Values estimated by a neural network for known or invented materials (not calculations)

| compound | symmetry | system | theory | remark | result |
|---|---|---|---|---|---|
| Sr2ScSn2 | C2/m | - | ML-HSE | - | predicted band gap with SOC 0.04 eV |
| NaLiDyTcO$_{6}$ | No. 81 | - | ML-r²SCAN | - | longitudinal wave velocity 5.09 km/s |
| CaLaAgSe$_{3}$ | No. 11 | - | ML-r²SCAN | - | mean phonon frequency 123 cm^-1 |
| CaScAgSe3 | C2/c | - | ML-r2SCAN+rVV10 | - | F$_{vib}$ including zero-point energy at 298 K -41 meV per atom |
| ScSnMoO$_{6}$ | No. 102 | - | ML-r2SCAN+U shifted to the HSE06 gap | - | direct absorption coefficient at 589 nm 0.1 per μm |
| Mg$_{7}$Zr$_{3}$Sc$_{2}$O$_{23}$ | No. 164 | - | ML-r2SCAN+U+rVV10 | - | crystallographic density D$_{x}$ 4.05 g cm⁻³ |
| Ca$_{4}$LaTe$_{5}$ | No. 87 | - | ML-r2SCAN+rVV10 | - | unscreened plasma energy (minimum over polarisation directions) 2.18 eV |
| Cu$_{4}$MgZn$_{8}$ | No. 139 | - | ML-r²SCAN | - | binding energy per atom relative to free atoms (SOC included) 2.32 eV per atom |
| SrPr2Sc2O7 | P42/mnm | - | ML-HSE | 4f levels left out | predicted minimum direct band gap 5.52 eV |
| La$_{2}$ZrMoO$_{8}$(112) surface | No. 65 | - | ML-r²SCAN | - | predicted E$_{gap}$ at the surface 2.09 eV |
| Y2Cu2Si3 | Cmcm | - | ML-r²SCAN | - | imaginary dielectric function ε$_{2}$ (interband only) at 1.25 eV 21.1 |
| SrEuON | No. 51 | - | ML-r2SCAN shifted to the HSE06 gap | - | refractive index extrapolated to infinite wavelength 2.35 |
| MgBeGeB$_{5}$ | No. 64 | 300 K | ML-r²SCAN | - | coherences' conductivity κ$_{C}$ as a percentage of total lattice thermal conductivity 4.1 |
| Sr$_{3}$O$_{4}$ | No. 55 | - | ML-r²SCAN | - | wavenumber of the most intense infrared band 194 cm^-1 |
| Mg3In3N5 | R-3m | - | ML-HSE | - | crystallographic density D$_{x}$ 5.65 g cm⁻³ |
| AgCu$_{2}$TiS$_{4}$ | No. 121 | - | ML-r²SCAN | - | optical dielectric constant (imaginary part, 633 nm) 4.2 |
| LaTi$_{2}$Ge$_{2}$ | No. 139 | - | ML-r²SCAN | probably metallic, and in good metals electrons carry most of the heat | minimum lattice thermal conductivity 0.84 W/(m·K) |
| Ir$_{3}$Zn$_{7}$ | No. 229 | - | ML-r²SCAN | - | imaginary dielectric function ε$_{2}$ (interband only) at 5 eV 8.8 |
| LiMg$_{2}$BSe$_{4}$ | No. 121 | - | ML-r2SCAN+rVV10 | - | electron DOS mass m$_{de}$ 0.44 m_e |
| Cs$_{2}$CuNiF$_{6}$ | No. 14 | - | ML-r2SCAN+U | - | predicted minimum direct band gap 2.23 eV |
| Al$_{4}$MoIr$_{3}$Pt$_{4}$ | No. 123 | - | ML-r²SCAN | - | second-order elastic constant C$_{33}$ 351 GPa |
| Ba2CdSb4 | P-4m2 | - | ML-r2SCAN+rVV10 | - | second-order elastic constant C$_{11}$ 65 GPa |
| Ca$_{5}$Ga$_{2}$Sn | No. 140 | - | ML-r²SCAN | - | imaginary dielectric function ε$_{2}$ (interband only) at 2 eV 16.7 |
| La$_{4}$Y$_{4}$HgPdPt$_{6}$ | No. 46 | - | ML-r²SCAN | - | maximum plasma frequency 3.33 eV |